Machine-learning estimates, not calculations

When diffusion of interstitial Ni in tetragonal ZrO2 (q=+2) is calculated with estimated DFT (r2SCAN), the migration barrier is 2.31 eV.

When Ta migration by the interstitial mechanism in SiC [P63mc] (4H, charge +2) is calculated with ML-estimated hybrid DFT (HSE06), the migration barrier is 2.22 eV.